crystal	symmetry	method	ionization energy [eV]
(101)-oriented TlAg2PS4 surface	I-42m, tetragonal	ML-r²SCAN	5.05